Surrogate-model predictions

compound, symmetry, system, method, migration barrier [eV]
4H-silicon carbide, -, "N(i) diffusion, charge state -2", ML-estimated DFT (r2SCAN), 2.26
SiGe, F-43m, "Ni migration by the interstitial mechanism, ordered zinc-blende, charge +1", estimated hybrid DFT (HSE06), 0.41
garnet YAG, -, "B(i) diffusion, charge state +1", ML-predicted DFT (r2SCAN), 1.25
ordered crystalline IGZO, -, "Si(i) diffusion, charge state 0", surrogate DFT (r2SCAN), 0.82
InP (indium phosphide), -, "Re(i) diffusion, charge state +1", ML-estimated DFT (r2SCAN), 1.11
C, Fd-3m, "Si migration by the interstitial mechanism, diamond-cubic, charge -1", ML-predicted DFT (r2SCAN), 3.59
CdTe (cadmium telluride), -, "diffusion of Cd-site Ti via Cd vacancies, charge state 0", ML-estimated DFT (r2SCAN), 1.56
Ru (ruthenium), -, diffusion of Ru-site Cr via Ru vacancies, ML-DFT (r2SCAN), 2.15
rutile tin dioxide, -, "diffusion of O-site As via O vacancies, charge state -1", estimated DFT (r2SCAN), 3.2
bixbyite scandia, -, "Mn(i) diffusion, charge state +4", ML-estimated DFT (r2SCAN), 1.87
BN, P63/mmc, "Cr migration by the interstitial mechanism, hexagonal, charge 0", estimated hybrid DFT (HSE06), 0.29
monoclinic zirconium dioxide, -, "diffusion of Zr-site Al via Zr vacancies, charge state -5", estimated DFT (r2SCAN), 2.23